Compound & Symmetry & Functional & Remark & Result \\
\hline
cubic Mo(111) deposited on cubic InP(110) & - & ML-r²SCAN+rVV10 & this method failed a lab check & interfacial work of separation 3.00 J/m² \\
HgK$_2$Cl$_4$ & Pbam, #55 & ML-r²SCAN+rVV10 & - & bulk modulus B 23.1 GPa \\
Mn3Pd12Sb & P4/mmm & ML-r²SCAN & - & E$_f$ -0.36 eV per atom \\
Ti$_{0.17}$As$_{0.33}$Te$_{0.5}$ glass & - & ML-r²SCAN & a learned potential made the glass & zero-frequency dielectric constant 23.9 \\